ML estimates for known or invented materials (not first-principles results)

Formula & Space group & Functional & Remark & ω$_{max}$(Γ) [1/cm] \\
\hline
LiZnNiF$_6$ & C2/c & ML-r2SCAN+U & without LO-TO splitting & 579 \\
Sr$_2$CuO$_2$Br$_2$ & I4/mmm & ML-r2SCAN+rVV10 & without LO-TO splitting & 493 \\
BeB$_4$S$_7$ & C2 & ML-r2SCAN+rVV10 & without LO-TO splitting & 785 \\
HgBeSe$_2$ & Pna2$_1$ & ML-r2SCAN+rVV10 & without LO-TO splitting & 507 \\
Sr3ZnCuO6 & C2/c & ML-r2SCAN+U & without LO-TO splitting & 594 \\
Zn2Fe3GaO8 & R3m & ML-r2SCAN+U & without LO-TO splitting & 685 \\
La$_2$O$_3$ & C2/m & ML-r²SCAN & without LO-TO splitting & 519 \\
Bi$_{25}$BO$_{40}$ & P23 & ML-r²SCAN & without LO-TO splitting & 844 \\
La$_2$OSe$_2$ & P2$_1$/c & ML-r²SCAN & without LO-TO splitting & 400 \\
Te$_2$Rh$_2$O$_7$ & Fd-3m & ML-r2SCANh & without LO-TO splitting & 693 \\
Fe$_8$O$_{13}$ & R-3 & ML-r2SCANh & without LO-TO splitting & 694 \\
Ba3CaSn2 & Ibam & ML-r²SCAN & without LO-TO splitting & 169 \\
CaCe$_4$Zr$_2$Be$_3$O$_{16}$ & Pmc2$_1$ & ML-HSE06 & without LO-TO splitting & 891 \\
Ra$_2$OIF & C2/m & ML-r2SCAN+rVV10 & without LO-TO splitting & 372 \\
Y$_2$TiO$_5$ & P1 & ML-r²SCAN & without LO-TO splitting & 795 \\
K6InAs3 & P21/m & ML-r2SCAN+rVV10 & without LO-TO splitting & 221 \\